Surrogate-model predictions for known or invented materials

We ran ML-r2SCAN on GaSb24As7S48 in Cm, No. 8 and found that its bulk modulus is 19.7 GPa.
We ran ML-r²SCAN+rVV10 on C15H15NO3S in P-1, No. 2 and found that its bulk modulus is 12.5 GPa.
When Eu3Ga2Fe3Co7Rh6 in Cm, No. 8 is calculated with ML-r2SCAN, the bulk modulus is 129 GPa.
We ran ML-r²SCAN+rVV10 on GaSc3Sb2As2 in P-4m2, No. 115 and found that its bulk modulus is 77 GPa.